Estimates for ideal, clean interfaces

Crystal  Functional  Work of separation W_sep [J m⁻²]
KF(100) (Fm-3m) deposited on B6O(01-12) (R-3m)  estimated r2SCAN+rVV10  0.95